compound  symmetry  case  method  remark  result
(103)-oriented tetragonal DyPd2Si2 surface  I4/mmm  -  ML-r²SCAN  -  WF 4.2 eV
Pca21 PtGeSe(010) on I-42d CuInSe2(101)  -  -  ML-r2SCAN+rVV10  this method failed a lab check  work of separation per unit area 0.6 J/m2
tetragonal zinc gallium telluride (ZnGa2Te4)  I-4  -  ML-HSE  -  optical permittivity ε_opt 9
ZrCuAu2  Pmmn  (001) surface  ML-r²SCAN  -  WF 4.5 eV
PdCu3/AlAs (110) metal-semiconductor junction  -  -  ML-r²SCAN  -  interfacial energy 0.7 J/m2
YRh/H-terminated diamond (110) metal-semiconductor junction  -  -  ML-r²SCAN  -  interfacial energy 0.3 J/m2
film of largely disordered Ru3Pb on a-HfSiO4, with 2 interfacial O atoms per nm²  -  -  ML-r²SCAN  a learned potential made the glass; this method failed a lab check  eWF 5.0 eV
HfPt3/AlSb (001) metal-semiconductor junction  -  -  ML-r²SCAN  -  interfacial energy 0.5 J/m2